Predictions of a model fitted to DFT for possibly hypothetical materials (not calculations).

ML-r2SCAN with HSE06 band edges run on Be2CdS3 [Cc], V_Cd, in the growth that favours it most (remark: further charges may be stable) finished: ΔH_f (E_F = E_VBM + E_g/2) = 0.79 eV
ML-r2SCAN+rVV10 with HSE06 band edges run on Ge4Se3Te [P-1], Cr_Ge, in the growth that favours it most (remark: further charges may be stable) finished: ΔH_f (E_F = E_VBM + E_g/2) = 1.07 eV
ML-r2SCAN+rVV10 with HSE06 band edges run on MgTe [Pnma], Te vacancy, in the growth that favours it most (remark: further charges may be stable) finished: ΔH_f (E_F = E_VBM + E_g/2) = 1.64 eV
ML-r2SCAN with HSE06 band edges run on iron phosphate [I41/amd], Bi_Fe, in the growth that favours it most (remark: further charges may be stable) finished: ΔH_f (E_F = E_VBM + E_g/2) = 1.95 eV
an ML model of the study of a defect (r2SCAN, against HSE06's band edges) run on zinc oxide [Fm-3m], Cu_i (remark: further charges may be stable) finished: formation energy of the defect with the Fermi level at mid-gap, under growth conditions that favour it = 2.89 eV
ML-r2SCAN+rVV10 with HSE06 band edges run on CdCl3Fr [Pm-3m], V_Cl, in the growth that favours it most (remark: further charges may be stable) finished: ΔH_f (E_F = E_VBM + E_g/2) = -0.46 eV
ML-r2SCAN with HSE06 band edges run on Be2Se3Zn [Cc], Hf_Zn, in the growth that favours it most (remark: further charges may be stable) finished: ΔH_f (E_F = E_VBM + E_g/2) = 2.85 eV
ML-r2SCAN with HSE06 band edges run on BaMg2O3 [Immm], P on O's site, in the growth that favours it most (remark: further charges may be stable) finished: ΔH_f (E_F = E_VBM + E_g/2) = 3.59 eV
ML-r2SCAN with HSE06 band edges run on Mg4O9Ta2 [P-3c1], V_Mg, in the growth that favours it most (remark: further charges may be stable) finished: ΔH_f (E_F = E_VBM + E_g/2) = 1.18 eV
ML-r2SCAN with HSE06 band edges run on NdOF [R-3m], F on O's site, in the growth that favours it most (remark: further charges may be stable) finished: ΔH_f (E_F = E_VBM + E_g/2) = -1.42 eV
ML-r2SCAN+rVV10 with HSE06 band edges run on GeSc2Se4 [Fd-3m], N_Se, in the growth that favours it most (remark: further charges may be stable) finished: ΔH_f (E_F = E_VBM + E_g/2) = 1.13 eV
ML-r2SCAN with HSE06 band edges run on rooseveltite (bismuth arsenate), Si_As, in the growth that favours it most (remark: further charges may be stable) finished: ΔH_f (E_F = E_VBM + E_g/2) = 0.24 eV
ML-r2SCAN+rVV10 with HSE06 band edges run on CsFr3Na2S3 [I-43m], Fr_i, in the growth that favours it most (remark: further charges may be stable) finished: ΔH_f (E_F = E_VBM + E_g/2) = 0.49 eV
an ML model of the study of a defect (r2SCAN+rVV10, against HSE06's band edges) run on WMoTeSe3 [P-6m2], interstitial H (remark: further charges may be stable) finished: formation energy of the defect with the Fermi level at mid-gap, under growth conditions that favour it = 1.10 eV
an ML model of the study of a defect (r2SCAN, against HSE06's band edges) run on CoO6Y3 [R-3], S_i (remark: further charges may be stable) finished: formation energy of the defect with the Fermi level at mid-gap, under growth conditions that favour it = 4.05 eV
ML-r2SCAN+rVV10 with HSE06 band edges run on La4P6Se18 [P-1], V_Se, in the growth that favours it most (remark: further charges may be stable) finished: ΔH_f (E_F = E_VBM + E_g/2) = 0.50 eV